Calculated results with some random noise added

At the approximate HSE06 level, the Ti-on-Si substitution next to a vacancy left by a missing Si atom in 4H-SiC (P63mc) (remark: Ti_Si–v_Si(0) can rearrange into a lower defect; Ti_Si–v_Si(-1) can rearrange into a lower defect; Ti_Si–v_Si can rearrange into a lower defect) shows a E_C − ε(0/-1) of 2.01 eV.

According to approximate HSE06, substitutional Si on the Al site and O occupying one As site side by side in zinc-blende AlAs (F-43m) has a transition level below conduction band (+1/0) of 1.78 eV.

At the approximate HSE06 level, a nearest-neighbor pair of Sn on the Hf site and N at an O site in monoclinic HfO2 (P21/c) (remark: the host may rearrange around N_O–Sn_Hf(+5)) shows a +5/+4 transition level relative to the CBM (downward) of 5.02 eV.

According to approximate HSE06, Si on Sc's site next to a vacancy of O in C-type Sc2O3 has a CBM-referenced depth of ε(+2/+1) of 2.01 eV.

According to approximate HSE06, a Cu interstitial beside C at a Si site in α-quartz SiO2 (remark: C_Si–Cu_i can rearrange into a lower defect) has a +2/+1 transition level relative to the CBM (downward) of 6.08 eV.

At the approximate HSE06 level, the oxygen vacancy in rhombohedral LaAlO3 shows a transition level below conduction band (+2/+1) of 1.92 eV.

At the approximate HSE06 level, a complex of a N_O substitution and Sr at a La site in hexagonal La2O3 (remark: the host may rearrange around N_O–Sr_La(+1)) shows a +1/-1 level below the conduction band minimum of 3.13 eV.

According to approximate HSE06, the Al_Si substitutional defect and an extra Fe atom between lattice sites side by side in silicon has a transition level below conduction band (+1/0) of 0.93 eV.